Compound & Symmetry & Case & Method & Remark & Result \\
\hline
crystalline GaAl on HfSiO₄ & - & - & ML-DFT-r2SCAN & a learned potential made the glass; this method failed a lab check & metal gate effective work function 4.09 eV \\
amorphous Si87Co13 oxynitride with 49% N & - & - & ML-r2SCAN+rVV10 & a learned potential made the glass & Young's modulus (Y) 156 GPa \\
non-crystalline As₆Te₃₆Se₅S₅₃ & - & - & ML-r2SCAN+rVV10 & a learned potential made the glass & formation energy per atom 0.12 eV atom⁻¹ \\
K₂PtS₂(001) (Immm) with a RbBr(100) (Fm3̄m) overlayer & - & - & ML-r2SCAN+rVV10 with HSE06 band edges & - & valence band offset Ev(RbBr) − Ev(K₂PtS₂) -2.89 eV \\
Ba₂V₂O₇ & C2/c & interstitial vanadium, growth conditions giving the lowest defect formation energy & ML-r2SCAN with HSE06 band edges & further charges may be stable & defect formation energy at mid-gap 0.98 eV \\
Ca₃GeO₅ & P2₁ & - & ML-r2SCAN+U & - & estimated VBM–CBM gap 3.65 eV \\
AlP/GaAs0.5P0.5 on AlAs0.875Sb0.125(001) & - & - & ML-HSE06 + SOC & this method failed a lab check & conduction band offset Ec(GaAs₀.₅P₀.₅) − Ec(AlP) 0.50 eV \\
BaNbO₂N & P3₁ & - & ML-DFT-r2SCAN & - & average LTC at 300 K excluding isotope scattering, from r2SCAN Boltzmann transport calculations 4.3 W m⁻¹ K⁻¹ \\
non-crystalline Si₀.₇₆Mg₀.₂₄O₁.₄₁₅N₀.₂₃ & - & - & ML-DFT-r2SCAN & a learned potential made the glass & formation energy per atom -2.61 eV atom⁻¹ \\
Na₆MnZn₇Se₁₁(001) surface & P1̄ & from the bulk band edges & ML-DFT-r2SCAN & - & valence band maximum below the vacuum level 4.37 eV \\
a-Pb₈₂Si₁₈ & - & - & ML-r2SCAN with HSE06's shift & a learned potential made the glass; this method failed a lab check & estimated optical band gap Eg from the Tauc plot 1.10 eV \\
Zr4W3Mo3Re2 & C2/m & (20-1) surface & ML-DFT-r2SCAN & - & surface energy γ 3.11 J m⁻² \\